# Approximate values from a learned model for possibly hypothetical materials

Task: estimate the ML model of a dielectric-dependent hybrid + spin-orbit coupling result for β-Al0.5In0.25Ga1.25O3/β-AlIn0.5Ga0.5O3 on β-Ga2O3(−201) (remark: this method failed a lab check).
Answer: valence band step from the second layer to the first layer -0.08 eV

Task: estimate the ML-r2SCAN+rVV10 result for Po₂Bi₂NpS₆ (No. 12).
Answer: valence-band hole effective mass 0.97 m0

Q: What does ML-r2SCAN+rVV10 give for 32.6Al₂O₃–55.1SiO₂–12.3P₂O₅ glass (mol%) (remark: a learned potential made the glass)?
A: The per-atom formation energy is -2.94 eV per atom.

Task: estimate the ML-r²SCAN result for largely disordered Lu3Pd on amorphous HfO2 with 4.5 O/nm² between them (remark: a learned potential made the glass; this method failed a lab check).
Answer: effective workfunction Φ_eff 3.38 eV

Q: What does ML-r²SCAN give for TlAl2N2 (P3m1)?
A: The ΔH_f is -0.98 eV per atom.

Q: What does ML-r²SCAN give for W/CdTe(110)?
A: The γ_int is 2.12 J m-2.

Q: What does ML-r²SCAN give for bismuth manganite (No. 146) (remark: without LO-TO splitting)?
A: The highest Γ-point phonon frequency is 562 cm-1.

Task: estimate the ML-r2SCAN+rVV10 with HSE06 band edges result for 1L HfS₂ in contact with TiC(100) (remark: this method failed a lab check).
Answer: electron Schottky barrier 0.26 eV

Q: What does ML-r²SCAN give for Li5NBr2 (R-3m)?
A: The bulk modulus B is 32.8 GPa.

Q: What does ML-r2SCAN+rVV10 give for Ga₁₃As₅O₃₂ (No. 2)?
A: The bulk modulus B is 201 GPa.

Q: What does ML-r²SCAN give for LaMnS₃ (No. 62) (remark: without LO-TO splitting)?
A: The highest Γ-point phonon frequency is 337 cm-1.

Q: What does ML-r2SCANh give for BeSiO₃ (No. 9)?
A: The static dielectric constant κ is 4.88.

Task: estimate the ML-r2SCAN+rVV10 result for 1L BiOCl in contact with W(111).
Answer: work of separation without relaxation 0.75 J m-2

Q: What does ML-r2SCAN with hybrid band edges, after melting in r2SCAN give for an a-Sc₂O₃/GaP gate stack (remark: this method failed a lab check)?
A: The electron tunneling barrier is 1.32 eV.

Task: estimate the ML-r2SCAN+rVV10 with HSE06 band edges result for the interface between CuZn(110) and LaAlO₃(101̄0).
Answer: electron Schottky barrier 1.87 eV

Q: What does ML-r2SCAN+rVV10 give for C₂H₃CuO₂ (No. 143)?
A: The effective mass of electrons is 1.84 m0.